Machine-learning estimates, not calculations

According to ML-predicted r2SCAN+rVV10, Mo(110) on MnP-structured NiSi(011) (remark: this method has passed no lab check, and failed one on pairs that react) has a work of separation (WoS) of 4.01 J/m².

According to ML-predicted r2SCAN+rVV10, a NbRu(110) [P4/mmm]/CrO<sub>2</sub>(110) [P4<sub>2</sub>/mnm] stack has a work of interfacial separation of 3.47 J/m².